Predictions of a model fitted to DFT (not calculations):

Q: What does an ML model of a dielectric-dependent hybrid with spin–orbit coupling give for the PbHfO3–BaTiO3 heterointerface (substrate: SrTiO3(001)) (remark: this method failed a lab check)?
A: The electron barrier from the first layer into the second is -0.40 eV.

Q: What does an ML model of a dielectric-dependent hybrid with spin–orbit coupling give for the β-In0.25Al0.75GaO3–β-Al1.5In0.25Ga0.25O3 heterointerface (substrate: β-Al0.75In0.25GaO3(001)) (remark: this method failed a lab check)?
A: The electron barrier from the first layer into the second is 0.43 eV.

Task: estimate the ML model of a dielectric-dependent hybrid with spin–orbit coupling result for the β-In0.5Al0.5GaO3–β-Ga1.25Al0.75O3 heterointerface (substrate: β-In0.25Ga1.75O3(010)) (remark: this method failed a lab check).
Answer: electron barrier from the first layer into the second 0.76 eV

Q: What does an ML model of a dielectric-dependent hybrid with spin–orbit coupling give for PbZrO3/Ba0.5Pb0.5SnO3 on SrZrO3(001) (remark: this method failed a lab check)?
A: The electron barrier from the first layer into the second is -1.32 eV.

Task: estimate the ML model of a dielectric-dependent hybrid with spin–orbit coupling result for the β-Ga0.75Al1.25O3–β-Ga1.5Al0.5O3 heterointerface (substrate: β-Al0.5In0.25Ga1.25O3(−201)) (remark: this method failed a lab check).
Answer: electron barrier from the first layer into the second -0.68 eV

Q: What does an ML model of a dielectric-dependent hybrid with spin–orbit coupling give for β-Al0.75In0.25GaO3/β-Al1.25In0.25Ga0.5O3 on β-Ga2O3(010) (remark: this method failed a lab check)?
A: The electron barrier from the first layer into the second is 0.23 eV.

Q: What does an ML model of a dielectric-dependent hybrid with spin–orbit coupling give for the AgTaO3–CaHfO3 heterointerface (substrate: KTaO3(001)) (remark: this method failed a lab check)?
A: The electron barrier from the first layer into the second is 2.53 eV.

Q: What does an ML model of a dielectric-dependent hybrid with spin–orbit coupling give for the β-Ga1.25Al0.75O3–β-Ga0.75In1.25O3 heterointerface (substrate: β-Ga2O3(−201)) (remark: this method failed a lab check)?
A: The electron barrier from the first layer into the second is -1.22 eV.

Task: estimate the ML model of a dielectric-dependent hybrid with spin–orbit coupling result for SrHf0.5Sn0.5O3/Sr0.5Pb0.5SnO3 on CaZrO3(001) (remark: this method failed a lab check).
Answer: electron barrier from the first layer into the second -2.50 eV

Q: What does an ML model of a dielectric-dependent hybrid with spin–orbit coupling give for the PbSn0.75Hf0.25O3–NaSb0.5Ta0.5O3 heterointerface (substrate: Ba0.5Pb0.5TiO3(001)) (remark: this method failed a lab check)?
A: The electron barrier from the first layer into the second is 0.47 eV.

Q: What does an ML model of a dielectric-dependent hybrid with spin–orbit coupling give for KTa0.75Nb0.25O3/KTa0.25Nb0.75O3 on Ca0.5Pb0.5HfO3(001) (remark: this method failed a lab check)?
A: The electron barrier from the first layer into the second is -0.36 eV.

Q: What does an ML model of a dielectric-dependent hybrid with spin–orbit coupling give for the BaSnO3–Sr0.5Pb0.5Zr0.25Sn0.75O3 heterointerface (substrate: K0.5Na0.5TaO3(001)) (remark: this method failed a lab check)?
A: The electron barrier from the first layer into the second is 1.79 eV.

Q: What does an ML model of a dielectric-dependent hybrid with spin–orbit coupling give for the Pb0.5Sr0.5SnO3–Ba0.5Sr0.5Zr0.75Sn0.25O3 heterointerface (substrate: AgTaO3(001)) (remark: this method failed a lab check)?
A: The electron barrier from the first layer into the second is 1.66 eV.

Q: What does an ML model of a dielectric-dependent hybrid with spin–orbit coupling give for the Pb0.5Ba0.5ZrO3–KNb0.5Ta0.5O3 heterointerface (substrate: KTaO3(001)) (remark: this method failed a lab check)?
A: The electron barrier from the first layer into the second is -1.42 eV.

Q: What does an ML model of a dielectric-dependent hybrid with spin–orbit coupling give for the β-Ga1.75In0.25O3–β-Al1.25In0.25Ga0.5O3 heterointerface (substrate: β-Ga2O3(010)) (remark: this method failed a lab check)?
A: The electron barrier from the first layer into the second is 0.98 eV.

Q: What does an ML model of a dielectric-dependent hybrid with spin–orbit coupling give for SrTiO3/AgTaO3 on LSAT(001) (remark: this method failed a lab check)?
A: The electron barrier from the first layer into the second is 0.11 eV.

Q: What does an ML model of a dielectric-dependent hybrid with spin–orbit coupling give for the NaTaO3–PbSn0.75Hf0.25O3 heterointerface (substrate: SrTiO3(001)) (remark: this method failed a lab check)?
A: The electron barrier from the first layer into the second is -0.15 eV.

Task: estimate the ML model of a dielectric-dependent hybrid with spin–orbit coupling result for the KSb0.25Nb0.75O3–SrZrO3 heterointerface (substrate: PbHfO3(001)) (remark: this method failed a lab check).
Answer: electron barrier from the first layer into the second 2.50 eV

Q: What does an ML model of a dielectric-dependent hybrid with spin–orbit coupling give for the β-AlGa0.75In0.25O3–β-Al0.25In0.5Ga1.25O3 heterointerface (substrate: β-Ga2O3(010)) (remark: this method failed a lab check)?
A: The electron barrier from the first layer into the second is -0.93 eV.

Q: What does an ML model of a dielectric-dependent hybrid with spin–orbit coupling give for Y0.5Bi0.5ScO3/CaSnO3 on LaAl0.5Sc0.5O3(001) (remark: this method failed a lab check)?
A: The electron barrier from the first layer into the second is -0.91 eV.

Q: What does an ML model of a dielectric-dependent hybrid with spin–orbit coupling give for the Ca0.5Ba0.5HfO3–SrTi0.75Sn0.25O3 heterointerface (substrate: GdScO3(001)) (remark: this method failed a lab check)?
A: The electron barrier from the first layer into the second is -1.80 eV.

Q: What does an ML model of a dielectric-dependent hybrid with spin–orbit coupling give for SrHf0.5Ti0.5O3/Sr0.5Pb0.5TiO3 on LaScO3(001) (remark: this method failed a lab check)?
A: The electron barrier from the first layer into the second is -0.93 eV.

Q: What does an ML model of a dielectric-dependent hybrid with spin–orbit coupling give for the CaHfO3–Ba0.5Sr0.5Zr0.5Ge0.5O3 heterointerface (substrate: SrTiO3(001)) (remark: this method failed a lab check)?
A: The electron barrier from the first layer into the second is -0.24 eV.

Q: What does an ML model of a dielectric-dependent hybrid with spin–orbit coupling give for the PbTiO3–SrGe0.25Ti0.75O3 heterointerface (substrate: La0.5Bi0.5Al0.25Sc0.75O3(001)) (remark: this method failed a lab check)?
A: The electron barrier from the first layer into the second is 0.22 eV.

Q: What does an ML model of a dielectric-dependent hybrid with spin–orbit coupling give for the β-Ga2O3–β-In0.5Al1.5O3 heterointerface (substrate: β-In2O3(010)) (remark: this method failed a lab check)?
A: The electron barrier from the first layer into the second is 0.93 eV.

Task: estimate the ML model of a dielectric-dependent hybrid with spin–orbit coupling result for the PbSnO3–LaInO3 heterointerface (substrate: La0.5Bi0.5Al0.25In0.75O3(001)) (remark: this method failed a lab check).
Answer: electron barrier from the first layer into the second 1.44 eV

Task: estimate the ML model of a dielectric-dependent hybrid with spin–orbit coupling result for LaScO3/AgNbO3 on BaSn0.5Ge0.5O3(001) (remark: this method failed a lab check).
Answer: electron barrier from the first layer into the second -3.11 eV

Q: What does an ML model of a dielectric-dependent hybrid with spin–orbit coupling give for PbZr0.25Ti0.75O3/PbZrO3 on AgNbO3(001) (remark: this method failed a lab check)?
A: The electron barrier from the first layer into the second is 0.79 eV.

Q: What does an ML model of a dielectric-dependent hybrid with spin–orbit coupling give for the SrSnO3–Pb0.5Ba0.5SnO3 heterointerface (substrate: LaAl0.25Sc0.75O3(001)) (remark: this method failed a lab check)?
A: The electron barrier from the first layer into the second is -0.59 eV.

Task: estimate the ML model of a dielectric-dependent hybrid with spin–orbit coupling result for the Pb0.5Sr0.5SnO3–LaIn0.25Sc0.75O3 heterointerface (substrate: LaYO3(001)) (remark: this method failed a lab check).
Answer: electron barrier from the first layer into the second 2.86 eV

Task: estimate the ML model of a dielectric-dependent hybrid with spin–orbit coupling result for the KTaO3–AgTaO3 heterointerface (substrate: KTa0.75Nb0.25O3(001)) (remark: this method failed a lab check).
Answer: electron barrier from the first layer into the second 0.15 eV

Task: estimate the ML model of a dielectric-dependent hybrid with spin–orbit coupling result for LaInO3/PbSnO3 on Ba0.5Ca0.5HfO3(001) (remark: this method failed a lab check).
Answer: electron barrier from the first layer into the second -1.44 eV